Properties predicted by machine learning for known or invented materials (not simulated directly):

- Cd3BeSe4 (space group I-42m), Cd-on-Se antisite defect: ML-HSE06 (remark: further charges may be stable) (1+/0) defect level above the top of the valence band 1.63 eV
- Ag2Zr(SeO3)2F2 (space group Cmce), Nb-for-Zr substitution: ML-r²SCAN with HSE06 band edges (remark: further charges may be stable) (1+/0) defect level above the top of the valence band 2.01 eV
- pirquitasite (Ag2ZnSnS4) (space group I-4), Tb-for-Ag substitution: ML-r²SCAN with HSE06 band edges (remark: further charges may be stable; 4f levels left out) (1+/0) defect level above the top of the valence band 1.44 eV
- Ti2Pt2SnRu (space group Pm), Ru vacancy defect: ML-DD-RSH-CAM (remark: further charges may be stable) (1+/0) defect level above the top of the valence band 0.53 eV
- RbDyS2 (space group R-3m), Zr-for-Dy substitution: ML-HSE06 (remark: further charges may be stable; 4f levels left out) (1+/0) defect level above the top of the valence band 2.58 eV
- Al2AsP (space group I-42d), As-on-Al antisite defect: ML-r²SCAN+rVV10 with HSE06 band edges (remark: further charges may be stable) (1+/0) defect level above the top of the valence band 1.23 eV
- Ca2Zn2O2SeS (space group P3m1), Ge-for-Ca substitution: ML-DD-RSH-CAM (remark: further charges may be stable) (1+/0) defect level above the top of the valence band 1.53 eV
- Sn2O2(SeO4) (space group Ccce), C-for-O substitution: ML-DD-RSH-CAM (remark: further charges may be stable) (1+/0) defect level above the top of the valence band 3.20 eV
- Sr3P4 (space group Fdd2), O on P's site: ML-r²SCAN+rVV10 with HSE06 band edges (remark: further charges may be stable) (1+/0) defect level above the top of the valence band 0.52 eV
- Ca4Sb2O (space group I4/mmm), Te-for-Sb substitution: ML-HSE06 (remark: further charges may be stable) (1+/0) defect level above the top of the valence band 1.58 eV
- Zn2SiO4 (space group Imma), Te-for-O substitution: ML-r²SCAN with HSE06 band edges (remark: further charges may be stable) (1+/0) defect level above the top of the valence band 1.61 eV
- CuScO2 (space group P63/mmc), Cl on O's site: ML-r²SCAN with HSE06 band edges (remark: further charges may be stable) (1+/0) defect level above the top of the valence band 2.71 eV